Estimated by a model fitted to DFT

compound, method, remark, work of separation W_sep [J/m^2]
orthorhombic SrHfO3 (010)/cubic NaCl (100), ML-estimated r2SCAN+rVV10, -, 1.19
rock-salt TbN (100)/cubic LiCl (100), ML-estimated r2SCAN+rVV10, -, 0.87
tetragonal SnO (001)/orthorhombic Rb2S3 (010), ML-estimated r2SCAN+rVV10, -, 0.27
β-Mn-type Mo3Al2C (110)/orthorhombic ScAlN2 (010) [wurtzite (10-10)], ML-estimated r2SCAN+rVV10, this method failed a lab check: work of separation, 3.08
Pm-3m ZrRh3(100) on P-3m1 CaMg2Sb2(0001), ML-estimated r2SCAN+rVV10, this method failed a lab check: work of separation, 2.53
Pm-3n Mo3Ge(100) on Pbam Y4C5(010), ML-estimated r2SCAN+rVV10, -, 3.4
rhombohedral RbIO3 (11-20)/tetragonal MgF2 (100), ML-estimated r2SCAN+rVV10, -, 0.7
W (110)/Si2N2O (010), ML-estimated r2SCAN+rVV10, this method failed its lab check, 2.66